Calculated results with some random noise added

An Al_{Hf}-Mg_{Hf} pair in orthorhombic hafnium dioxide (space group #29) was studied in approximate HSE06 (remark: the host may rearrange around Al_Hf–Mg_Hf(0); the host may rearrange around Al_Hf–Mg_Hf(-1)), where its (0/−) charge transition level above the VBM equals 1.19 eV.